| Crystal | Space group | System | Theory | Remark | Result |
|---|---|---|---|---|---|
| ZrSiO₄(100) (I4₁/amd)/HfSe₂(0001) (P3̄m1) | - | - | ML-r2SCAN+rVV10 with HSE06 band edges | - | valence band offset (ZrSiO₄ relative to HfSe₂) -3.08 eV |
| NaLiSb₂S₄ | C2 | - | ML-DFT (r2SCAN) | - | κL (avg., isotopically pure, 300 K, r2SCAN-BTE) 1.02 W/(m K) |
| Fe3Nb2MoB4 | P2/m | (012) surface | an ML model of the study of adsorption in HSE06 (starting from r2SCAN's structures) | - | ΔE_O* (HSE06) -1.74 eV |
| W₃Re gate on a-HfSiO₄ | - | - | ML-DFT (r2SCAN) | a learned potential made the glass; this method failed a lab check | EWF 4.26 eV |
| platinum dioxide | Cmcm | for T = 300 K | ML-DFT (r2SCAN) | - | isotopically pure lattice thermal conductivity 161 W/(m K) |
| actinium bromide | P6₃/m | - | ML-r2SCAN+rVV10 | without LO-TO splitting | highest phonon wavenumber at q = 0 (without LO–TO splitting) 153 cm-1 |
| non-crystalline Si₃₈As₂₁Te₁₅Se₂₆ (at.%) | - | - | ML-r2SCAN+D3 | a learned potential made the glass | formation energy per atom (ΔEf) -0.12 eV/atom |
| Y3Au4 | Cmcm | Au and Y on each other's sites, charge: 0 | ML-DFT (r2SCAN) | - | energy cost of swapping two nearby atoms 2.31 eV |
| LaYPdZn | Amm2 | - | ML-DFT (r2SCAN) | - | plasma energy 3.23 eV |
| NiB(010) (Cmcm)/C(0001) (P6₃/mmc) | - | - | ML-r2SCAN+rVV10 | this method failed a lab check | ideal work of separation (W_sep) 0.43 J m-2 |
| diamond(110) covered by Hf₅Sn₃ | - | - | ML-DFT (r2SCAN) | - | interfacial energy σ 3.13 J m-2 |
| Ga₇ScP₈ | F4̄3m | Al replacing Sc (Al_Sc), Δμ at the growth limit of lowest defect ΔHf | ML-r2SCAN with HSE06 band edges | further charges may be stable | formation energy ΔEf with the Fermi level at the center of the bandgap -0.23 eV |
| Rb₇NbCd₄Sb₃As₅ | Imma | (110) face, from the bulk band edges | ML-r2SCAN+rVV10 | - | ionization potential 2.99 eV |
| B₂O₃(011̄1) (trigonal boria structure)/CoAl(110) interface | - | - | ML-r2SCAN+rVV10 with HSE06 band edges | - | barrier height ΦBn 3.42 eV |
| Cs₂SbI₂F₄ | I4/mmm | - | ML-hybrid DFT (HSE06) | - | estimated bandgap energy 0.53 eV |
| Cu4Ni6Po12Bi2S3Br12 | Pmmm | - | ML-r2SCAN+rVV10 | - | estimated bandgap energy 0.14 eV |
| non-crystalline Ge₂₄Si₆Sb₉Se₆₁ (at.%) | - | - | an ML model of a learned potential | - | density 4.31 g/cm^3 |
| Ag2TaO3F | C2/c | (001) surface, from the bulk band edges | ML-hybrid DFT (HSE06) | - | ionization potential 7.04 eV |
| Cu host with F solute at T = 500 K | - | - | ML-DFT (r2SCAN) | - | ΔG_seg at grain boundaries -0.97 eV |
| Sc5RhMg4 | P4/mmm | - | ML-DFT (r2SCAN) | - | formation energy from the elements -0.24 eV/atom |
| amorphous Sc38Ta29Si27Al6 oxynitride with 10% N | - | - | ML-DFT (r2SCAN) | a learned potential made the glass | formation energy per atom (ΔEf) -2.99 eV/atom |
| strontium hafnate | Pm3̄m | O monovacancy (V_O) | ML-hybrid DFT (HSE06) | further charges may be stable | ε(0/+) − Ev 4.33 eV |
| MgWO₄(1̄11) (wolframite structure)/Ir(111) interface | - | - | ML-r2SCAN+rVV10 with HSE06 band edges | - | barrier height ΦBn 1.30 eV |
| Lu₃GaOS₅ | Pnma | - | ML-hybrid DFT (HSE06) | - | ε∞ 5.47 |
| Ba₈PdAs₂ | Cmce | - | ML-DFT (r2SCAN) | - | plasma energy 1.14 eV |
| ScBe₄C₂N | R3m | - | ML-DFT (r2SCAN) | - | ε∞ 8.5 |
| Y₄ZrNb₉Ge₆Ru₇ | Im3̄m | - | ML-DFT (r2SCAN) | - | formation energy from the elements -0.54 eV/atom |
| Sr₃Hf₆TiPoO₁₉ | P2₁ | - | ML-DFT (r2SCAN) | - | bulk modulus K 138 GPa |
| non-crystalline Nb₃₇Sb₆Se₁₅S₄₂ (at.%) | - | - | ML-DFT (r2SCAN) | a learned potential made the glass | ε(0) 18.8 |
| Li₂O(111) (antifluorite structure)/TiN(001) interface | - | - | ML-r2SCAN+rVV10 with HSE06 band edges | - | barrier height ΦBn 3.31 eV |
| Tl2S5 | Cmcm | (010) surface | ML-DFT (r2SCAN) | - | ionization potential 4.70 eV |
| non-crystalline Al₂O₃–TiO₂–MgO–SiO₂ (62.6 mol% Al₂O₃, 21.1 mol% TiO₂, 8.1 mol% MgO, 8.1 mol% SiO₂) | - | - | ML-hybrid DFT (HSE06) | a learned potential made the glass | estimated E_gap (incl. tail states) 4.51 eV |